Machine-learning estimates, not calculations

surrogate HSE06 run on ZrSiO4 (I41/amd), complex of substitutional Ga on the Zr sublattice and Mn on the Si site finished: binding energy in the neutral charge state = 1.96 eV
surrogate HSE06 run on C-type Y2O3, F_O-Sb_Y pair finished: binding energy (positive if they attract) (Fermi level at the conduction band's bottom) = 1.06 eV
estimated HSE06 run on hexagonal La2O3 (P-3m1), complex of C substituting for O and a Fe interstitial finished: charge-conserving binding energy for C_O(+4) + Fe_i(+1) → C_O–Fe_i(+5) = 0.05 eV
ML-r2SCAN run on zinc telluride, vanadium diffusing interstitially, neutral finished: migration barrier = 1.02 eV
ML-predicted r2SCAN run on TiSi2 (Fddd), Be on Si moving with a neighbouring V_Si, C54 finished: migration enthalpy = 0.87 eV
ML-predicted HSE06 run on monoclinic HfO2 (P21/c), nearest-neighbor pair of interstitial Fe and Lu at a Hf site finished: Fermi-level-dependent binding energy at the conduction band's bottom = -0.14 eV
ML-estimated r2SCAN run on YOF (R-3m), Bi migration by the interstitial mechanism, rhombohedral, charge +3 finished: kinetic barrier to long-range diffusion = 2.02 eV
ML-predicted r2SCAN run on TiO2 (P42/mnm), Cr migration by the interstitial mechanism, rutile, charge +1 finished: kinetic barrier to long-range diffusion = 1.41 eV
ML-predicted HSE06 run on bulk hexagonal BN, F substituting for N paired with Be at a site normally held by B at nearest-neighbour distance finished: complex binding energy with E_F at mid-gap = 3.52 eV
ML-HSE06 run on 4H-SiC (P63mc), 1NN complex of one Ge atom in place of a host Si atom with Sn substituting for C finished: defect-pair binding energy for Ge_Si(0) + Sn_C(+2) → Ge_Si–Sn_C(+2) = -0.06 eV
ML-HSE06 run on Y3Al5O12 (Ia-3d), I migration by the interstitial mechanism, garnet, charge +3 finished: migration barrier = 1.51 eV
surrogate HSE06 run on beta-Ga2O3 (C2/m), Sc_Ga-F_i pair finished: binding energy (positive if they attract) (Fermi level at mid-gap) = 0.59 eV
surrogate HSE06 run on litharge-type SnO, Lu substituting for Sn paired with substitutional P on the O sublattice finished: binding energy of the -1 complex = 0.1 eV
estimated HSE06 run on GeO2, N on interstitial sites, q = +3, rutile finished: migration barrier = 1.19 eV
surrogate r2SCAN run on orthorhombic NiSi, Te on the Si site paired with a Si vacancy finished: migration barrier = 1.82 eV
ML-predicted r2SCAN run on θ-Al2O3, Zr atom at an interstitial site in charge state 0 finished: migration barrier = 1 eV
estimated HSE06 run on zinc-blende GaP, single Re atom replacing Ga with a single Ga vacancy as its nearest neighbour finished: binding energy (positive if they attract) (Re_Ga(+1) + v_Ga(-2) → Re_Ga–v_Ga(-1)) = 1.44 eV
estimated HSE06 run on diamond (C), Cl on C's site next to Mg on C's site (remark: shallow levels aren't counted) finished: thermodynamic +1/0 level above the valence band = 2.72 eV
estimated HSE06 run on HfZrO4 (Pc), complex of substitutional Ta on the Hf site and an extra N atom between lattice sites at nearest-neighbour separation, an ordered alloy finished: binding energy (positive if they attract) (Ta_Hf(+1) + N_i(+3) → Ta_Hf–N_i(+4)) = -0.02 eV
estimated HSE06 run on beta-Si3N4 (P63/m), Si vacancy paired with interstitial Na finished: binding energy of the complex formed via v_Si(-2) + Na_i(+1) → v_Si–Na_i(-1) = 3.03 eV
ML-HSE06 run on hexagonal GaN, K_Ga substitutional defect immediately neighbouring Zn at a site normally held by Ga finished: binding energy with the Fermi level at mid-gap = -0.28 eV
estimated HSE06 run on alpha-quartz SiO2 (P3221), nearest-neighbour configuration of a vacancy on the O sublattice and Nb occupying one Si site finished: pair binding energy at total charge 0 = 1.08 eV
ML-estimated HSE06 run on orthorhombic Si2N2O, one B atom in place of a host Si atom in the first coordination shell of S substituting for O finished: binding energy for E_F pinned at mid-gap = 0.71 eV
estimated HSE06 run on zinc-blende InP (F-43m), B substituting for In next to an extra, interstitial Cl atom (remark: shallow levels aren't counted) finished: E(+1/0) − E_VBM = 0.94 eV
estimated HSE06 run on diamond cubic Si, one Te atom in place of a host Si atom immediately neighbouring the Mn interstitial finished: binding energy associated with Te_Si(0) + Mn_i(0) → Te_Si–Mn_i(0) = 0.8 eV
ML-estimated HSE06 run on 2H-WSe2, Re on the W site paired with a Cu_i interstitial finished: binding energy in the neutral charge state = 0.52 eV
surrogate HSE06 run on hafnon, HfSiO4, Sn on Si's site next to Sr on Hf's site (remark: shallow levels aren't counted) finished: +2/+1 charge-state transition energy above the VBM = 0.04 eV
ML-HSE06 run on MgO (Fm-3m), N_i-Ni_i complex (remark: shallow levels aren't counted) finished: transition level above valence band (+4/+3) = 0.13 eV
ML-HSE06 run on bixbyite In2O3, nearest-neighbor pair of Hf in place of one In atom and Ag in place of one In atom (remark: shallow levels aren't counted) finished: +1/0 thermodynamic level below the CBM = 1.82 eV
ML-predicted HSE06 run on 2H-WS2, Ge-on-W substitution next to the W monovacancy finished: stabilization energy of the pair in Ge_W(-2) + v_W(-1) → Ge_W–v_W(-3) = -0.19 eV
surrogate HSE06 run on wurtzite ZnO (P63mc), P on O's site next to interstitial H (remark: shallow levels aren't counted) finished: transition level for +2/+1 relative to the VBM = 0.45 eV
estimated HSE06 run on wurtzite AlN (P63mc), Ta substituting for Al in the first coordination shell of Sc occupying one Al site finished: energy lowering upon pairing, Sc_Al(0) + Ta_Al(0) → Sc_Al–Ta_Al(0) = 0.42 eV